{"formula": "BiHgNaSr(110) surface", "sg": "#216", "xc": "ML-RPBE", "N adsorption energy (RPBE) [eV]": 1.56}
{"formula": "BCo4Mo3N6Y3(11-20) surface", "sg": "#156", "xc": "ML-r²SCAN", "oxygen adsorption energy calculated with the r²SCAN functional [eV]": -2.00}
{"formula": "Al2Si2Sr3(010) surface", "sg": "#71", "xc": "ML-r²SCAN", "hydrogen adsorption energy calculated with the r²SCAN functional [eV]": -0.28}
{"formula": "Chevrel-phase Mo3S4(10-11) surface", "xc": "ML-RPBE", "C adsorption energy (RPBE) [eV]": 3.62}